{"formula": "Fe16 Ge1 Ni1 O44 Se2 Ti6", "sg": "No. 2", "xc": "ML-r²SCAN+U shifted to the HSE06 gap", "real refractive index (589 nm)": 2.52}